{"compound": "La4H15C13N5O5", "space_group": "P-1", "method": "ML-GW (G0W0 from r2SCAN)", "predicted band gap [eV]": 6.1}
{"compound": "amorphous Hf52Ga40Ti8 oxide", "method": "ML-r2SCAN+rVV10", "remark": "a learned potential made the glass", "formation energy [eV/atom]": -3.1}
{"compound": "KNdTe2 (0001) [R-3m] contacted by CoSi2 (110) [Fm-3m]", "method": "ML-r2SCAN+rVV10 with HSE06 band edges", "remark": "this method failed a lab check; 4f levels left out", "electron barrier [eV]": 1.8}
{"compound": "ScVO4", "space_group": "Pnc2, No. 30", "system": "nitrogen incorporated on the oxygen sublattice, at the defect's most favorable μ limit", "method": "ML-r2SCAN with HSE06 band edges", "remark": "further charges may be stable", "formation energy with Fermi level in mid gap [eV]": 3.5}
{"compound": "Ca3GeS4", "space_group": "P63", "method": "ML-DFT-r2SCAN", "static dielectric constant": 17}
{"compound": "CuZrF6", "space_group": "I4/mmm, No. 139", "system": "oxygen incorporated on the fluorine sublattice", "method": "ML-r2SCAN with HSE06 band edges", "remark": "further charges may be stable", "transition level above valence band (+1/0) [eV]": 0.9}
{"compound": "La2MgSnO6 (11-3) surface", "space_group": "P2_1/c, No. 14", "method": "ML-r2SCAN+U", "surface energy [J/m²]": 1.3}
{"compound": "amorphous P19.4Ta9.1O71.4", "method": "ML-r2SCAN with HSE06's shift", "remark": "a learned potential made the glass; this method failed a lab check", "predicted Tauc gap [eV]": 4.9}
{"compound": "amorphous P28.2Ti2.4O57.6N11.8", "method": "ML-DFT-r2SCAN", "remark": "a learned potential made the glass", "predicted gap with tail states [eV]": 2.4}
{"compound": "BaSrCu2S3", "space_group": "C2", "method": "ML-r2SCAN+rVV10", "mean linear thermal expansion at 300 K [ppm/K]": 15}
{"compound": "Zr7Ir8 (-212) surface", "space_group": "P-1, No. 2", "method": "ML-DFT-r2SCAN", "work function [eV]": 4.1}
{"compound": "LiCdTiNbO6 (010) surface", "space_group": "Pc, No. 7", "method": "ML-DFT-r2SCAN", "ionization energy [eV]": 7.0}
{"compound": "Fe3Al2Si4 (010) [Cmcm] grown on GeSb2Te4 (0001) [R-3m]", "method": "ML-r2SCAN+rVV10", "remark": "this method failed a lab check", "work of separation [J/m²]": 1.4}
{"compound": "NaAgSiTe3", "space_group": "P21/m", "system": "(10-1) surface", "method": "ML-DFT-r2SCAN", "ionization energy [eV]": 4.2}
{"compound": "AlIn9Ga29As32P7", "space_group": "R3m, No. 160", "method": "ML-r2SCAN+rVV10", "formation energy [eV per atom]": -0.4}
{"compound": "Y3Al9GePd4", "space_group": "Pm, No. 6", "method": "ML-DFT-r2SCAN", "phonon-limited resistivity at 300 K [μΩ cm]": 25}
{"compound": "Sr2Cu2Ga", "space_group": "I4/mmm, No. 139", "method": "ML-DFT-r2SCAN", "phonon-limited resistivity at 300 K [μΩ cm]": 31}
{"compound": "La2MgCr2 (010) surface", "space_group": "Cmmm, No. 65", "method": "ML-DFT-r2SCAN", "work function [eV]": 3.2}
{"compound": "amorphous Si0.9Nb0.1O2.05 on Ge", "method": "ML-r2SCAN with hybrid band edges", "remark": "a learned potential made the glass; this method failed a lab check", "electron barrier [eV]": 3.3}
{"compound": "crystalline Re3TaC4 on an amorphous ZrO2 substrate, with 7 interfacial O atoms per nm²", "method": "ML-DFT-r2SCAN", "remark": "a learned potential made the glass; this method failed a lab check", "effective work function [eV]": 4.2}
{"compound": "ScIr contact to AlSb (001)", "method": "ML-DFT-r2SCAN", "interface energy [J/m²]": 0.6}
{"compound": "Ti2Ni3Cu3 (010) surface", "space_group": "Pmm2, No. 25", "method": "ML-DFT-r2SCAN", "surface energy [J/m²]": 2.2}
{"compound": "Mg3CdTeSe3", "space_group": "Cm, No. 8", "system": "selenium vacancy", "method": "ML-DFT-HSE06", "remark": "further charges may be stable", "transition level above valence band (0/-1) [eV]": 2.7}
{"compound": "LiRaAs", "space_group": "P6_3/mmc, No. 194", "method": "ML-r2SCAN+rVV10", "hole mass [m_e]": 0.5}